Estimated by a model fitted to DFT

GaAs (110) covered by LaCuO2 (01-12); ML-predicted r2SCAN+rVV10; work of separation 0.66 J/m^2
In(101) on Ta-ended Ta2B(001) (CuAl2 structure); ML-predicted r2SCAN+rVV10 (remark: this method has passed no lab check, and failed one on pairs that react); work of separation 2.6 J/m^2
Ag2SO4 (001) covered by Zr3AlN (001); ML-predicted r2SCAN+rVV10 (remark: this method failed a lab check: work of separation); work of separation 2.5 J/m^2
VTc (111) covered by TiSi2 (111) (Fddd); ML-predicted r2SCAN+rVV10; work of separation 5.03 J/m^2
RbSmO2 (10-14) covered by RbSmSe2 (10-14); ML-predicted r2SCAN+rVV10; work of separation 0.62 J/m^2
Pd2B (010) covered by WTe2 (001); ML-predicted r2SCAN+rVV10; work of separation 1.02 J/m^2
CaZnF4 (001) covered by RbHoO2 (10-14); ML-predicted r2SCAN+rVV10; work of separation 0.82 J/m^2
MgGeP2 (110) covered by Cu (111); ML-predicted r2SCAN+rVV10 (remark: this method failed a lab check: work of separation); work of separation 1.9 J/m^2
BP (100) covered by Ta5B6 (010); ML-predicted r2SCAN+rVV10 (remark: this method failed a lab check: work of separation); work of separation 4.53 J/m^2
P4/mmm CuAu(110) on P42/nmc HfO2(101); ML-predicted r2SCAN+rVV10 (remark: this method failed a lab check: work of separation); work of separation 1.01 J/m^2
WO3 (001) covered by Tl (10-10); ML-predicted r2SCAN+rVV10 (remark: this method failed a lab check: work of separation); work of separation 0.73 J/m^2
Ca(111) on S-ended Ti2SC(0001) (211 MAX structure); ML-predicted r2SCAN+rVV10 (remark: this method has passed no lab check, and failed one on pairs that react); work of separation 2.78 J/m^2